Estimates from a network trained on simulations for real and hypothetical materials.

When Sr2PI (R-3m) is calculated with ML-r2SCAN+rVV10, the average electron effective mass is 0.44 mₑ. When YAgSnPo₃ (R32, rhombohedral) is calculated with ML-DFT (r2SCAN), the average electron effective mass is 0.36 mₑ. When Ba₇SrCaSn₇S₂O₁₄ (I-4, tetragonal) is calculated with ML-DFT (r2SCAN), the average electron effective mass is 0.80 mₑ. When BaCdAs4O12 (P21/c) is calculated with ML-DFT (r2SCAN), the average electron effective mass is 0.46 mₑ. We ran ML-r2SCAN+rVV10 on K₃Mg₂PaSe₆ (C2/m, monoclinic) and found that its average electron effective mass is 25.8 mₑ. We ran ML-DFT (r2SCAN) on RbNaZnSe₂ (I-4m2, tetragonal) and found that its average electron effective mass is 0.210 mₑ. We ran ML-r2SCAN+rVV10 on CsUSe2F (P21/m) and found that its average electron effective mass is 11.5 mₑ. When NaCa₂BiTi₄O₁₂ (P1, triclinic) is calculated with ML-DFT (r2SCAN), the average electron effective mass is 1.42 mₑ. When Li₃Sr₂PaS₆ (C2/m, monoclinic) is calculated with ML-r2SCAN+rVV10, the average electron effective mass is 22.4 mₑ. We ran ML-r2SCAN+U on Ti11V13O54 (P-1) and found that its average electron effective mass is 3.4 mₑ. When BaSI (C2/m, monoclinic) is calculated with ML-r2SCAN+rVV10, the average electron effective mass is 1.14 mₑ. When NaKH₂Cl₄ (I422, tetragonal) is calculated with ML-DFT (r2SCAN), the average electron effective mass is 0.43 mₑ. We ran ML-r2SCAN+rVV10 on YBi₃S₆ (R-3m, rhombohedral) and found that its average electron effective mass is 0.44 mₑ. We ran ML-r2SCAN+U on Ni3CoSb2O9 (C2/m) and found that its average electron effective mass is 0.34 mₑ. When Hf₂(AsO₄)₂(SeO₄) (Cc, monoclinic) is calculated with ML-DFT (r2SCAN), the average electron effective mass is 0.87 mₑ. When BaBe₈As₂P₄ (I-4m2, tetragonal) is calculated with ML-r2SCAN+rVV10, the average electron effective mass is 0.38 mₑ. When MgSi(PO₄)₂ (C2/m, monoclinic) is calculated with ML-DFT (r2SCAN), the average electron effective mass is 0.52 mₑ. When Li₅MgAlH₁₀ (Cmmm, orthorhombic) is calculated with ML-DFT (r2SCAN), the average electron effective mass is 0.53 mₑ. When NaLiBa₄Sb₂O₂ (P4/mmm, tetragonal) is calculated with ML-HSE06 with spin-orbit coupling where it matters, over all directions, the average electron effective mass is 0.243 mₑ. When Sr₁₁(ZrN₂)₂N₆ (P4₂/mnm, tetragonal) is calculated with ML-DFT (r2SCAN), the average electron effective mass is 0.38 mₑ. When KAg₂SbS₄ (P3₂21, trigonal) is calculated with ML-r2SCAN+rVV10, the average electron effective mass is 0.31 mₑ. When NaEu(B₂O₄)(SO₃)·3H₂O (P-1, triclinic) is calculated with ML-r2SCAN+rVV10, the average electron effective mass is 21.9 mₑ. When RhHI (C2/m, monoclinic) is calculated with ML-r2SCAN+rVV10, the average electron effective mass is 0.66 mₑ. When Li₃CuCl₄ (I-42m, tetragonal) is calculated with ML-r2SCAN+rVV10, the average electron effective mass is 0.47 mₑ.